Machine-learning estimates, not calculations

a hexagonal tungsten diboride (0001)/orthorhombic platinum silicide (100) junction was studied in estimated r²SCAN+rVV10, where its work of separation equals 4.5 J/m².
a hexagonal Zr₃Al₃C₅(0001)/distorted antiperovskite Ca₃AsN(110) junction was studied in estimated r²SCAN+rVV10 (remark: this method failed a lab check: work of separation), where its work of separation equals 1.1 J/m².